Surrogate-model predictions

Pm-3m FeCo(110) on P4/nmm CaHI(001)
functional: surrogate r²SCAN+rVV10
remark: this method failed a lab check: work of separation
interfacial work of separation: 0.4 J/m2

fcc Ag(100) on an orthorhombic BaH₂(100) substrate
functional: surrogate r²SCAN+rVV10
remark: this method failed a lab check: work of separation
interfacial work of separation: 1.1 J/m2

WC-type ZrTe(10-10) on a tetragonal AgIn₅Se₈(001) substrate
functional: surrogate r²SCAN+rVV10
remark: this method failed a lab check: work of separation
interfacial work of separation: 0.3 J/m2

tetragonal CuBSe₂(101) on a hexagonal GaN(11-20) substrate
functional: surrogate r²SCAN+rVV10
interfacial work of separation: 1.2 J/m2

R-3m KLaO2(10-14) on P63/mmc LaSeF(10-10)
functional: surrogate r²SCAN+rVV10
interfacial work of separation: 0.5 J/m2

tetragonal NbP(001) on a rhombohedral Th₃N₄(0001) substrate
functional: surrogate r²SCAN+rVV10
remark: this method failed a lab check: work of separation
interfacial work of separation: 3.1 J/m2

Pnma Cr3C2(001) on Pnma PtSi(011)
functional: surrogate r²SCAN+rVV10
interfacial work of separation: 3.4 J/m2

hexagonal AlB₂(0001) on an orthorhombic SrSn(001) substrate
functional: surrogate r²SCAN+rVV10
interfacial work of separation: 1.4 J/m2

tetragonal CoPt(100) on a tetragonal CdSiAs₂(110) substrate
functional: surrogate r²SCAN+rVV10
remark: this method failed a lab check: work of separation
interfacial work of separation: 2.5 J/m2

orthorhombic V₆Si₅(010) on an orthorhombic Co₂Si(001) substrate
functional: surrogate r²SCAN+rVV10
interfacial work of separation: 4.8 J/m2

Ba(110)/Na₂O(110) interface
functional: surrogate r²SCAN+rVV10
remark: this method failed a lab check: a work of adhesion's change between two substrates
interfacial work of separation: 0.8 J/m2

orthorhombic Zn₂SnO₄(010) [spinel (110)] on a tetragonal PtS(101) substrate
functional: surrogate r²SCAN+rVV10
interfacial work of separation: 1.4 J/m2

cubic Nb₃Sn(100) on a tetragonal Th₂N₂Te(101) substrate
functional: surrogate r²SCAN+rVV10
remark: this method failed a lab check: work of separation
interfacial work of separation: 1.6 J/m2

tetragonal TiAl(001) on a tetragonal K₂PtCl₄(111) substrate
functional: surrogate r²SCAN+rVV10
remark: this method failed a lab check: work of separation
interfacial work of separation: 2.7 J/m2

hexagonal NiSb(10-10) on a tetragonal Ba₄Sb₂O(101) substrate
functional: surrogate r²SCAN+rVV10
remark: this method failed a lab check: work of separation
interfacial work of separation: 1 J/m2

hexagonal YCu₅(0001) on a trigonal Ti₆O(0001) substrate
functional: surrogate r²SCAN+rVV10
interfacial work of separation: 4.2 J/m2

orthorhombic Cu₂SnTe₃(010) on a pyrite-type PtAs₂(100) substrate
functional: surrogate r²SCAN+rVV10
remark: this method failed a lab check: work of separation
interfacial work of separation: 0.9 J/m2

R-3m RbTmS2(0001) on Pnma PbCl2(001)
functional: surrogate r²SCAN+rVV10
interfacial work of separation: 0.3 J/m2

Fm-3m NdS(100) on P63/mmc NiAs(10-10)
functional: surrogate r²SCAN+rVV10
interfacial work of separation: 1.4 J/m2

I4/mcm Fe2B(001) on P63/mcm Nb5N6(10-10)
functional: surrogate r²SCAN+rVV10
interfacial work of separation: 4.5 J/m2

Fd-3m LaNi2(110) on P-6m2 WN(10-10)
functional: surrogate r²SCAN+rVV10
interfacial work of separation: 2.9 J/m2

tetragonal Li₂CN₂(101) on a tetragonal MgF₂(101) substrate
functional: surrogate r²SCAN+rVV10
interfacial work of separation: 0.8 J/m2

P4/nmm BiOI(001) on Fm-3m MgS(100)
functional: surrogate r²SCAN+rVV10
interfacial work of separation: 0.2 J/m2

defect chalcopyrite ZnIn₂Se₄(100) on a hexagonal CuAlO₂(10-10) substrate
functional: surrogate r²SCAN+rVV10
interfacial work of separation: 0.6 J/m2